Estimates, from a fitted model

For each compound: ML-estimated energy gap [eV]; ML-estimated heat of formation [eV per atom]
SrSiHgSe4 2.59 -1.00
Cu2ZnGe0.2Si0.8Se4 1.93 -0.50
As2PtS4 1.49 -0.29
BiSbSSe2 [R-3m] 0.48 -0.28
Tl0.92In0.9Sn0.08Se2 1.59 -0.56
monoclinic Ba2NbRhSe6 [P2_1/c] 0.66 -1.31
GeO1.85S0.15 4.53 -1.85
Cs2RbInCl6 4.88 -2.01
NdPrO3 4.58 -3.73
Ba1.7Sr0.3MnSe3 2.19 -1.85
Tl0.99K0.01Se 0.76 -0.31
orthorhombic S4SiSr2 [Pna2_1] 3.88 -1.84
Ag0.55Al0.64Ge0.36S2 3.13 -0.81
Ag5CsS3 1.26 -0.39
orthorhombic NaNbO7S2 [Cmcm] 3.55 -1.94
CdLa2Te4 1.23 -1.40
monoclinic Sn4As3H6C2NO12 [P2_1/c] 3.30 -1.11
Li2Ga2SnS6 [Cc] 3.19 -1.00
Pb0.85Sn0.15S 0.68 -0.49
F6K2NaY 9.98 -3.61
CaO7SrV2 2.97 -2.91
Cu2HgSiSe4 [Pmn21] 1.31 -0.36
Li2CoSiO4 4.15 -2.46
In0.9Ga0.1N 1.12 -0.14
Rb0.6ScCs1.4NaI6 2.91 -1.59
CsTm0.08Dy0.92S2 3.58 -2.13
PrBe3P3 0.45 -0.81
Sr2V1.92P0.08Se3O15 2.85 -1.87
Mn0.39Ni0.61C8 1.98 0.22
In1.74Sn0.26O3.057 3.60 -1.90
Cu2KSbSe4 1.30 -0.47
orthorhombic Mn0.76Zn0.24GeN2 [Pna2_1] 2.63 -0.41